These calculated values have been blurred a little, so none is exact

approximate HSE gives the Si<sub>Hf</sub>–Ta<sub>Hf</sub> complex in o-HfO<sub>2</sub> [Pca2<sub>1</sub>, #29] (remark: the host may rearrange around Si_Hf–Ta_Hf(+3)) a charge-state transition level (+3/+2) referenced to the VBM of 0.41 eV.